These calculated values have been blurred a little, so none is exact.

With approximate r²SCAN, the migration barrier (within the (0 0 1) plane) for the S–vacancy pair moving on the Si sublattice in 4H-silicon carbide (q=+1, unpaired electrons: 1) is about 5.3 eV.
Modelling Ge diffusing interstitially in bixbyite yttrium oxide (q=+4) with approximate HSE06, one finds that the migration barrier (in all three dimensions) is about 2.01 eV.
Here the migration barrier (along [0 0 1]) for Mo diffusing interstitially in zircon-type ZrSiO4 (q=+2, unpaired electrons: 2) is given by approximate r²SCAN as about 0.93 eV.
The approximate r²SCAN functional places the migration barrier (along [0 0 1]) for Si migration by the interstitial mechanism in HfO2 (Pca21, polar orthorhombic, charge 0) at 1.54 eV.
For Pt diffusing interstitially in zircon-type hafnium silicate (q=+2), approximate r²SCAN gives the migration barrier (along [0 0 1]) as about 0.9 eV.
Approximate r²SCAN predicts the migration barrier (along [0 1 0]) for C diffusing interstitially in β-gallium oxide (q=+4) to be about 1.20 eV.
Turning to S diffusing interstitially in β-gallium oxide (q=+2), the approximate r²SCAN migration barrier (along [0 1 0]) amounts to about 0.60 eV.
